crystal & functional & remark & static relative permittivity \\
\hline
a-Zn-Sn-Ga-O (cation ratio Zn:Sn:Ga = 41:40:19) & ML-r²SCAN & a learned potential made the glass & 14.1 \\
a-Hf29.1Lu8.2O47N15.7 & ML-r²SCAN & a learned potential made the glass & 21.1 \\
a-Hf32Al3.6O54.8N9.7 & ML-r²SCAN & a learned potential made the glass & 20.1 \\
amorphous Zr78Ge22 oxide & ML-r²SCAN & a learned potential made the glass & 19.5 \\
amorphous P67Si21B12 oxide & ML-r²SCAN & a learned potential made the glass & 4.61 \\
a-Ta-Zr-O (cation ratio Ta:Zr = 59:41) & ML-r²SCAN & a learned potential made the glass & 20.6 \\
a-Hf-Si-La-O (cation ratio Hf:Si:La = 47:36:17) & ML-r²SCAN & a learned potential made the glass & 13.3 \\
a-Sn-Zn-Mg-In-O (cation ratio Sn:Zn:Mg:In = 35:24:24:17) & ML-r²SCAN & a learned potential made the glass & 14.0 \\